Estimated by a model fitted to DFT

θ-Al2O3, interstitial Se [+2] by ML-HSE06 => energy barrier for diffusion (excluding formation) 0.75 eV
beta-Ga2O3, complex of a boron atom occupying a gallium site and calcium at a gallium site by ML-estimated HSE06 => neutral complex dissociation energy 0.91 eV
diamond, Al at a site normally held by C paired with a single Na interstitial at nearest-neighbour distance by ML-HSE06 => binding energy (positive if they attract) (Fermi level at the valence band's top) 0.73 eV
monoclinic HfO2, S in place of one O atom beside P in place of one Hf atom by estimated HSE06 (remark: shallow levels aren't counted) => -1/-3 transition level relative to the CBM (downward) 0.67 eV
wurtzite ZnO, N_O-Ni_i pair by ML-predicted HSE06 => Fermi-level-dependent binding energy at the valence band's top -0.98 eV
β-Si3N4, interstitial Mn beside a Te atom occupying a N site by ML-predicted HSE06 (remark: shallow levels aren't counted) => -1/-2 level relative to the VBM 5.42 eV
sinoite (Si2N2O), F_N substitution paired with Mg on the Si site by ML-predicted HSE06 => binding energy for all-neutral constituents 6.65 eV
quartz (SiO2) (P3221), Si monovacancy and an interstitial K atom side by side by ML-estimated HSE06 => fixed-charge binding energy (q = +1) 1.13 eV